{"formula": "Pr3V5W4O29", "sg": "R3m", "xc": "ML-r²SCAN shifted to the HSE06 gap", "direct absorption at 589 nm [per μm]": 0.0}
{"formula": "H2O2P6Si6", "sg": "P21/c", "xc": "ML-r²SCAN+rVV10 shifted to the HSE06 gap", "direct absorption at 589 nm [per μm]": 0.0}
{"formula": "I7K3Te", "sg": "Cm", "xc": "ML-r²SCAN+rVV10 shifted to the HSE06 gap", "direct absorption at 589 nm [per μm]": 0.1}
{"formula": "C9SeOF10", "sg": "Pca21", "xc": "ML-r²SCAN+rVV10 shifted to the HSE06 gap", "direct absorption at 589 nm [per μm]": 0.0}
{"formula": "Li2V2Si5O13", "sg": "P-1", "xc": "ML-r²SCAN shifted to the HSE06 gap", "direct absorption at 589 nm [per μm]": 0.0}
{"formula": "CoKNi2O6", "sg": "Cc", "xc": "ML-r²SCAN+U shifted to the HSE06 gap", "direct absorption at 589 nm [per μm]": 0.0}
{"formula": "Bi4O12Si3", "sg": "P42/mmc", "xc": "ML-r²SCAN shifted to the HSE06 gap+SOC", "direct absorption at 589 nm [per μm]": 0.0}
{"formula": "C8H7CdFO6", "sg": "P-1", "xc": "ML-r²SCAN+rVV10 shifted to the HSE06 gap", "direct absorption at 589 nm [per μm]": 0.0}
{"formula": "Br2Cs2HgI2", "sg": "R-3m", "xc": "ML-r²SCAN+rVV10 shifted to the HSE06 gap", "direct absorption at 589 nm [per μm]": 0.0}
{"formula": "Ba4CrCuO8", "sg": "P-1", "xc": "ML-r²SCAN+U shifted to the HSE06 gap", "direct absorption at 589 nm [per μm]": 0.3}
{"formula": "H21NO3Sn19", "sg": "P1", "xc": "ML-r²SCAN+rVV10 shifted to the HSE06 gap", "direct absorption at 589 nm [per μm]": 4.6}
{"formula": "ZrS2O8", "sg": "P-31c", "xc": "ML-r²SCAN+rVV10 shifted to the HSE06 gap", "direct absorption at 589 nm [per μm]": 0.0}
{"formula": "N4O18Sn3Zr2", "sg": "Pnma", "xc": "ML-r²SCAN shifted to the HSE06 gap", "direct absorption at 589 nm [per μm]": 0.0}
{"formula": "NpO10P2Sr2", "sg": "C2/m", "xc": "ML-r²SCAN shifted to the HSE06 gap", "direct absorption at 589 nm [per μm]": 0.0}
{"formula": "CF17Mn3O3", "sg": "Pna21", "xc": "ML-r²SCAN+rVV10 shifted to the HSE06 gap", "direct absorption at 589 nm [per μm]": 0.0}
{"formula": "AsCaCd3Li3Se8", "sg": "P-43m", "xc": "ML-r²SCAN+rVV10 shifted to the HSE06 gap", "direct absorption at 589 nm [per μm]": 5.0}